* YLuO3/PbSnO3 interface on a (001) Sr0.5Pb0.5Hf0.5Sn0.5O3 substrate: an ML model of a dielectric-dependent hybrid + SOC (remark: this method failed a lab check) electron barrier from the first layer into the second -3.1 eV
* crystalline Hf3TaLu4 on top of amorphous HfSiO4: ML-r2SCAN (remark: a learned potential made the glass) unrelaxed work of separation 3.4 J/m²
* Sr2RhSn8 in P4/mmm: ML-r2SCAN shear modulus 29 GPa
* Zr3TaPoBi3 in R3: ML-r2SCAN shear modulus 39 GPa